Approximate values from a learned model for possibly hypothetical materials:

Within ML-r²SCAN with HSE06's shift, amorphous niobium titanium bismuth silicon oxide (Nb0.54Ti0.17Bi0.14Si0.15O2.2) (remark: a learned potential made the glass; this method failed a lab check) is found to have an estimated Tauc gap of 4.1 eV. Br5ClK6 in Ccc2 was studied in ML-r²SCAN+rVV10, where its estimated band gap equals 5.0 eV. Ga24RuTi11 in R-3m was studied in ML-r²SCAN, where its bulk modulus equals 119 GPa. Within ML-HSE06, GeNaS4Y(001) surface in Cmmm (from the bulk band edges) is found to have an ionization potential of 5.4 eV. CCuHf2(10-10) surface in P63/mmc was studied in ML-r²SCAN, where its surface energy equals 1.7 J/m2. Within ML-r²SCAN, F22In3KrMg3Sb in C2/c is found to have a static dielectric constant of 5.5. Within ML-r²SCAN, Pd with Ru in solid solution (500 K) is found to have a free energy of segregation to grain boundaries of -0.2 eV. Ca2Ge3NiPt4 in P-4m2 was studied in ML-PBEsol, where its shear modulus equals 27 GPa. Within ML-r²SCAN, amorphous Si65Hf22Mo13 oxide (remark: a learned potential made the glass) is found to have a static dielectric constant of 6.4. Within ML-r²SCAN, amorphous Ni65Y26Nb9 (remark: a learned potential made the glass) is found to have a formation energy of -0.2 eV/atom. P63/mmc Nb2AlC (0001)/Ia-3 Gd2O3 (110) was studied in ML-r²SCAN+rVV10 with HSE06 band edges (remark: this method failed a lab check; 4f levels left out), where its electron barrier equals 1.3 eV. Within an ML model of the study of adsorption in HSE06+D4 (starting from r²SCAN's structures), Al10Be12Ga5P3(0001) surface in R-3m is found to have an adsorption energy of CO by HSE06+D4 of -0.8 eV. Within ML-r²SCAN with HSE06 band edges, a Ti/4H-SiC (000-1) stack (remark: this method failed a lab check) is found to have an electron barrier of 0.7 eV. Pmc21 InGaN2 (010) [wurtzite (10-10)] on a C2/m Ga2O3 (100) substrate was studied in ML-r²SCAN+rVV10 (remark: this method failed a lab check), where its work of separation equals 1.1 J/m². Within ML-r²SCAN+rVV10, P63/mmc PtSn(10-11) on Fm-3m SrF2(110), fit 2 (remark: this method failed a lab check) is found to have a work of separation of 0.6 J/m². Within ML-r²SCAN, MgAlON in Pca21 is found to have an electron effective mass of 0.3 m_e.